crystal	symmetry	theory	remark	ω_max(Γ) [cm⁻¹]
triclinic C18F16	No. 2	ML-r2SCAN+rVV10	without LO-TO splitting	1739
rhombohedral Li7TaO6 (lithium tantalum oxide)	No. 146	ML-r2SCANh	without LO-TO splitting	775
tetragonal ordered AlNiSn0.5Ge0.5F	No. 129	ML-r2SCAN meta-GGA	without LO-TO splitting	427
SrLaAlO4	I4mm	ML-r2SCAN meta-GGA	without LO-TO splitting	644
orthorhombic LiGaTe2 (lithium gallium telluride)	No. 33	ML-r2SCAN meta-GGA	without LO-TO splitting	317
cubic Tl2BiScO6 (thallium bismuth scandium oxide)	No. 225	ML-r2SCANh	without LO-TO splitting	615
monoclinic Ni3Te3IrRh2	No. 12	ML-r2SCAN meta-GGA	without LO-TO splitting	237
monoclinic Bi3(PO4)2·8H2O	No. 12	ML-r2SCAN+U+rVV10	without LO-TO splitting	3730
monoclinic MoS3 (molybdenum sulfide)	No. 11	ML-r2SCAN meta-GGA	without LO-TO splitting	548
monoclinic MnHfO4·H2O	No. 15	ML-r2SCAN+U	without LO-TO splitting	3604
Sr3Nb2O8	R-3m	ML-r2SCAN meta-GGA	without LO-TO splitting	865
monoclinic BaAl2ZrO6 (barium aluminum zirconium oxide)	No. 15	ML-r2SCAN meta-GGA	without LO-TO splitting	890
triclinic NiZrWN4 (nickel zirconium tungsten nitride)	No. 2	ML-r2SCAN meta-GGA	without LO-TO splitting	907
triclinic CdGa2Se2 (cadmium gallium selenide)	No. 2	ML-r2SCANh	without LO-TO splitting	253
CsH2PO4	Fdd2	ML-r2SCAN meta-GGA	without LO-TO splitting	2700
GeS2	Pna21	ML-r2SCAN meta-GGA	without LO-TO splitting	433
triclinic TlZnSn2Cl7 (thallium zinc tin chloride)	No. 2	ML-r2SCAN+rVV10	without LO-TO splitting	300
orthorhombic Bi7Rh3S6O9	No. 51	ML-r2SCAN meta-GGA	without LO-TO splitting	604
rhombohedral ScLaO3 (scandium lanthanum oxide)	No. 167	ML-r2SCAN meta-GGA	without LO-TO splitting	698
monoclinic AgScS2 (silver scandium sulfide)	No. 10	ML-r2SCAN meta-GGA	without LO-TO splitting	345
YAgThTe4	P21/m	ML-r2SCANh	without LO-TO splitting	176
monoclinic Sr3Mn5P3O18	No. 12	ML-r2SCAN+U	without LO-TO splitting	1092
tetragonal Mg4MnTe4S	No. 82	ML-r2SCAN+rVV10	without LO-TO splitting	315
monoclinic CaSbF5	No. 9	ML-r2SCAN meta-GGA	without LO-TO splitting	555
LaY3S6	P21/m	ML-r2SCAN meta-GGA	without LO-TO splitting	341
monoclinic Cu2ScRhS4 (copper scandium rhodium sulfide)	No. 15	ML-r2SCAN meta-GGA	without LO-TO splitting	383
monoclinic Gd7LuGa8O24 (gadolinium lutetium gallium oxide)	No. 8	ML-r2SCAN meta-GGA	without LO-TO splitting	687
tetragonal NaSi (sodium silicide)	No. 142	ML-r2SCAN meta-GGA	without LO-TO splitting	472
Rb2Cu2SeS4	C2/m	ML-r2SCAN meta-GGA	without LO-TO splitting	380
orthorhombic Sr2RhSe3F	No. 29	ML-r2SCAN meta-GGA	without LO-TO splitting	311
orthorhombic CaCdGeS4	No. 40	ML-r2SCAN+rVV10	without LO-TO splitting	420
monoclinic Ba2ZnSc(BO3)3	No. 14	ML-r2SCAN meta-GGA	without LO-TO splitting	1350